Machine-learning estimates for real and hypothetical materials (not first-principles results):

According to ML-HSE06, Cs10HfSiP6 (space group I4) has a predicted bandgap of 1.53 eV.
At the ML-HSE06 level, the P self-interstitial (Pᵢ) in Be1 Ge1 P2 (space group I4̄2d) (remark: further charges may be stable) shows a charge-state transition level (1+/0) referenced to the VBM of 0.82 eV.
At the ML-HSE06 level, As1 Cu2 Ga1 O6 (space group P3₁21) shows a predicted bandgap of 3.56 eV.
According to ML-r2SCAN, Ge6 In8 Zn1 (space group R3̄) has an unscreened plasma frequency of 3.72 eV.
At the ML-r2SCAN level, Pd3Au4Zn4 (space group Immm) shows a predicted bandgap of 0.00 eV.
According to ML-r2SCAN+rVV10 with HSE06 band edges, Pd on Mg's site in BaMg2As2 (space group P-3m1) (remark: further charges may be stable) has a charge-state transition level (0/1-) referenced to the VBM of 0.73 eV.
At the ML-r2SCAN level, Ca3 Pt2 Ru1 (space group P4/mmm) shows an unscreened plasma frequency of 4.94 eV.
At the ML-r2SCAN level, As2 Gd8 Pt3 S6 Se4 (space group R3̄m) shows a rigidity modulus of 28.7 GPa.